Machine-learning estimates for materials that may not exist (not simulated directly):

[ML-DFT-r2SCAN] Ta solute in W at 600 K: free energy of segregation to grain boundaries = -0.22 eV
[ML-DFT-r2SCAN] Ba solute in Ag at 550 K: free energy of segregation to grain boundaries = -1.38 eV
[ML-DFT-r2SCAN] O solute in Ta at 600 K: free energy of segregation to grain boundaries = -1.38 eV
[ML-DFT-r2SCAN] Hg solute in Ag at 600 K: free energy of segregation to grain boundaries = -0.13 eV
[ML-DFT-r2SCAN] Cd solute in Al at 900 K: free energy of segregation to grain boundaries = -0.37 eV
[ML-DFT-r2SCAN] Hf in Ag at 500 K: free energy of segregation to grain boundaries = -0.10 eV
[ML-DFT-r2SCAN] Cr solute in Ir at 650 K: free energy of segregation to grain boundaries = -0.11 eV
[ML-DFT-r2SCAN] Y solute in Ag at 800 K: free energy of segregation to grain boundaries = -0.37 eV
[ML-DFT-r2SCAN] Mn solute in Ni at 450 K: free energy of segregation to grain boundaries = -0.22 eV
[ML-DFT-r2SCAN] N in Cu at 850 K: free energy of segregation to grain boundaries = -0.57 eV
[ML-DFT-r2SCAN] Ge solute in W at 650 K: free energy of segregation to grain boundaries = -1.51 eV
[ML-DFT-r2SCAN] Hf solute in Al at 700 K: free energy of segregation to grain boundaries = -0.33 eV
[ML-DFT-r2SCAN] Br solute in Al at 400 K: free energy of segregation to grain boundaries = -1.65 eV
[ML-DFT-r2SCAN] Zn in Rh at 850 K: free energy of segregation to grain boundaries = -0.24 eV
[ML-DFT-r2SCAN] F solute in Al at 550 K: free energy of segregation to grain boundaries = -0.76 eV
[ML-DFT-r2SCAN] K solute in Ag at 600 K: free energy of segregation to grain boundaries = -0.82 eV
[ML-DFT-r2SCAN] Rh solute in Pt at 450 K: free energy of segregation to grain boundaries = 0.06 eV
[ML-DFT-r2SCAN] Br solute in Pd at 650 K: free energy of segregation to grain boundaries = -0.75 eV
[ML-DFT-r2SCAN] Mo solute in Pd at 700 K: free energy of segregation to grain boundaries = -0.17 eV
[ML-DFT-r2SCAN] Ru in Ta at 900 K: free energy of segregation to grain boundaries = -0.43 eV
[ML-DFT-r2SCAN] H solute in Ti at 700 K: free energy of segregation to grain boundaries = 0.01 eV
[ML-DFT-r2SCAN] Tl in Ir at 650 K: free energy of segregation to grain boundaries = -1.13 eV
[ML-DFT-r2SCAN] Li solute in Mo at 850 K: free energy of segregation to grain boundaries = -0.56 eV
[ML-DFT-r2SCAN] Pd in Ti at 850 K: free energy of segregation to grain boundaries = -0.32 eV
[ML-DFT-r2SCAN] In in Pt at 700 K: free energy of segregation to grain boundaries = -0.17 eV
[ML-DFT-r2SCAN] Ge solute in Cu at 900 K: free energy of segregation to grain boundaries = -0.37 eV
[ML-DFT-r2SCAN] Ga in Ag at 800 K: free energy of segregation to grain boundaries = -0.19 eV
[ML-DFT-r2SCAN] La in Al at 450 K: free energy of segregation to grain boundaries = -1.82 eV
[ML-DFT-r2SCAN] Se solute in Pd at 600 K: free energy of segregation to grain boundaries = -0.73 eV
[ML-DFT-r2SCAN] Sb in Co at 500 K: free energy of segregation to grain boundaries = -0.69 eV
[ML-DFT-r2SCAN] Cr in Rh at 650 K: free energy of segregation to grain boundaries = -0.11 eV
[ML-DFT-r2SCAN] N solute in Au at 850 K: free energy of segregation to grain boundaries = -0.29 eV